## hexagonal Ir3Si in P63/mmc
ML-r²SCAN results
imaginary dielectric function ε_2 (interband only) at 1 eV: 35

## tetragonal Pd12InSn3 in P4/mmm
ML-r²SCAN results
imaginary dielectric function ε_2 (interband only) at 1 eV: 37

## Sr2Au2In in C2/c
ML-r²SCAN results
imaginary dielectric function ε_2 (interband only) at 1 eV: 37

## hexagonal La4GeN2O in P-6m2
ML-r²SCAN results
imaginary dielectric function ε_2 (interband only) at 1 eV: 17

## BaCaAs3 in Cmmm
ML-r2SCAN+rVV10 results
imaginary dielectric function ε_2 (interband only) at 1 eV: 13

## PdAuBi in Cmcm
ML-r²SCAN results
imaginary dielectric function ε_2 (interband only) at 1 eV: 45

## tetragonal MgRh2Zn in P4/mmm
ML-r²SCAN results
imaginary dielectric function ε_2 (interband only) at 1 eV: 15

## tetragonal NiSiZn2 in I4/mmm
ML-r²SCAN results
imaginary dielectric function ε_2 (interband only) at 1 eV: 24